Properties predicted by machine learning for materials that may not exist

Task: estimate the ML model of a learned potential result for a-Si0.52Ta0.27Y0.21O1.036N0.663.
Answer: mass density ρm 5.0 g/cm3

Task: estimate the ML-r2SCAN+U result for triclinic Rb2LiMn2GaGeO9 [P-1] (at T = 300 K).
Answer: isotopically pure lattice thermal conductivity 4 W m-1 K-1

Task: estimate the ML-r2SCAN with HSE06 band edges result for Nb3Ga2/diamond(111) (remark: this method failed a lab check).
Answer: n-type barrier height 4.0 eV

Q: What does ML-r2SCAN+rVV10 give for amorphous Si52Ni48 oxynitride with 8% N (remark: a learned potential made the glass)?
A: The elastic modulus (E) is 86 GPa.

Q: What does ML-r2SCAN with HSE06 band edges give for HfC/GaN(000-1) (remark: this method failed a lab check)?
A: The n-type barrier height is 0.6 eV.

Q: What does ML-r2SCAN+U give for orthorhombic AgFe3O5 [Pnnm]?
A: The formation enthalpy is -1.4 eV per atom.

Task: estimate the ML-r²SCAN result for the a-SiO2/a-HfO2 interface with La–P oxide interlayer (cation ratio 75:25) (remark: a learned potential made the glass; this method failed a lab check; the HfO2 is largely crystalline).
Answer: threshold voltage shift ΔVth -0.56 V

Task: estimate the ML-r²SCAN result for a dilute Al solute in Cu [Fm-3m].
Answer: dissolution energy from the elemental solute -0.8 eV

Task: estimate the ML-r²SCAN result for rhombohedral RbTmO2 [R-3m] (remark: without LO-TO splitting).
Answer: highest Γ-point phonon frequency 490 cm^-1

Q: What does ML-r²SCAN give for trigonal Ca3Mg21Si4Sn8 [P31c] (at T = 300 K)?
A: The isotopically pure lattice thermal conductivity is 1.4 W m-1 K-1.

Task: estimate the ML-r²SCAN result for orthorhombic GdGaS2O9 [Pnma] (remark: without LO-TO splitting).
Answer: highest Γ-point phonon frequency 1261 cm^-1

Q: What does ML-r2SCAN+rVV10 give for In5Te6 [P-3m1]?
A: The G is 14 GPa.

Q: What does ML-r2SCAN+rVV10 and HSE06 give for orthorhombic C8H12B2N4O5 [P21212]?
A: The static dielectric constant κ is 3.7.

Task: estimate the ML-r2SCAN and r2SCAN+rVV10 result for triclinic Cs6Mg3Nb2CdS12 [P1].
Answer: ε_inf 3.7

Task: estimate the ML-HSE06 on a learned potential's paths result for Te vacancy migration in tetragonal CeNpN2Te [I4mm] (ion charge: 2, path: the easiest).
Answer: diffusion barrier 1.5 eV

Task: estimate the ML-r²SCAN result for the (001) monoclinic KBaBiCl6 surface [P21].
Answer: ionization potential (IP) 7.1 eV

Task: estimate the ML model of a learned potential result for a-As15Ge7Si7Se71.
Answer: mass density ρm 3.9 g/cm3

Q: What does ML-HSE give for trigonal KAgAlH6 [P312]?
A: The estimated Eg is 0.4 eV.

Q: What does ML-HSE give for rhombohedral Sr4PdSe3 [R-3m]?
A: The ε_inf is 6.4.

Q: What does ML-HSE06+SOC give for Zn0.75Cd0.25S0.8125Se0.1875/Hg0.6875Cd0.3125S on InP(001) (remark: this method failed a lab check)?
A: The valence band lineup (Zn0.75Cd0.25S0.8125Se0.1875 measured from Hg0.6875Cd0.3125S) is -0.1 eV.

Q: What does ML-r²SCAN give for monoclinic LaTi8MnO16 [P2/c]?
A: The electron band mass is 8 mₑ.

Task: estimate the ML-r2SCAN with hybrid band edges result for amorphous Ho0.9Al0.1O1.09N0.27 on GaAs (remark: a learned potential made the glass; this method failed a lab check; 4f levels left out).
Answer: conduction-edge offset (Ho0.9Al0.1O1.09N0.27 minus GaAs) 1.5 eV

Task: estimate the ML-r2SCAN+rVV10 result for the Bi(0001)–Sr-ended SrZrO3(010) interface (remark: this method failed a lab check).
Answer: W_sep 0.4 J/m^2

Q: What does ML-r2SCAN with HSE06 band edges give for Ba substituting for K in tetragonal KH4F5 [I41/a] (at the chemical potential limit most favorable to the defect) (remark: further charges may be stable)?
A: The formation energy with the Fermi level at midgap is 0.4 eV.

Q: What does ML-r2SCAN+U give for monoclinic WRa3O8 [C2/m]?
A: The electron band mass is 1.2 mₑ.

Task: estimate the ML-r2SCAN+rVV10 with HSE06 band edges result for the Cd(0001)–MgF2(101) interface.
Answer: n-type barrier height 2.6 eV

Task: estimate the ML-r2SCAN+U+rVV10 on a learned potential's paths result for Na vacancy migration in orthorhombic Cs2NaCoF6 [Immm] (ion charge: 1, path: the easiest).
Answer: diffusion barrier 1.2 eV

Task: estimate the ML-r²SCAN result for orthorhombic copper(II) chromate [Cmcm].
Answer: G 41 GPa

Q: What does ML-r²SCAN give for the (0001) trigonal Hf7Al13 surface [P-31m]?
A: The γ_surf is 1.7 J/m^2.

Q: What does ML-r²SCAN give for orthorhombic KRb2TaBSeS4 [Ama2]?
A: The estimated Eg is 1.7 eV.

Task: estimate the ML-r2SCAN+rVV10 result for a Pmn21 Ag3PSe4(010)/Fm-3m CaO(100) stack (remark: this method failed a lab check).
Answer: W_sep 0.4 J/m^2

Q: What does ML-RPBE give for the (210) surface of La3Cu2Ga9 [P-42m]?
A: The DFT-RPBE adsorption energy E_ads of O is -1.2 eV.